Values estimated by a neural network for possibly hypothetical materials (not calculations):

At the ML-r²SCAN level, amorphous Ge30Si13S57 (remark: a learned potential made the glass) shows an εs of 10.8.